{"formula": "Hf2Cd3NiSn2N8", "sg": "Cmmm, No. 65", "xc": "ML-DFT-r2SCAN", "estimated band gap E_g [eV]": 0.34}
{"formula": "La3CoSi3", "sg": "P-1", "xc": "ML-DFT-r2SCAN", "estimated band gap E_g [eV]": 0.00}
{"formula": "WPt2Au", "sg": "Fd-3m", "xc": "ML-DFT-r2SCAN", "estimated band gap E_g [eV]": 0.00}
{"formula": "Ba7Sr4Ca", "sg": "C2/m, No. 12", "xc": "ML-DFT-PBEsol", "estimated band gap E_g [eV]": 0.00}
{"formula": "Co4Ni4Ru4RhAu3", "sg": "Pmmm, No. 47", "xc": "ML-DFT-r2SCAN", "estimated band gap E_g [eV]": 0.00}
{"formula": "PdTi6C4", "sg": "Cmcm, No. 63", "xc": "ML-DFT-r2SCAN", "estimated band gap E_g [eV]": 0.00}
{"formula": "Mg4ZnGa", "sg": "P4/mmm, No. 123", "xc": "ML-DFT-r2SCAN", "estimated band gap E_g [eV]": 0.00}
{"formula": "Ta44VB90", "sg": "C2/m, No. 12", "xc": "ML-DFT-PBEsol", "estimated band gap E_g [eV]": 0.00}